Estimated by a model fitted to DFT

compound  case  method  remark  result
diamond  Ge_C-Re_C pair  ML-estimated HSE06  -  binding energy (positive if they attract) (Ge_C(0) + Re_C(+3) → Ge_C–Re_C(+3)) -0.59 eV
tetragonal SrTiO3  Re_Ti-V_Ti pair  ML-HSE06  -  binding energy (Fermi level at mid-gap) 0.8 eV
polar orthorhombic HfO2  substitutional Sc on the Hf site and Lu at a site normally held by Hf on neighbouring sites  ML-estimated HSE06  shallow levels aren't counted  +1/0 level, VBM-referenced 0.53 eV
Si-I  As at a substitutional site complexed with a vanadium interstitial defect  surrogate HSE06  -  binding energy of the complex (neutral pair from neutral constituents, positive = bound) 0.49 eV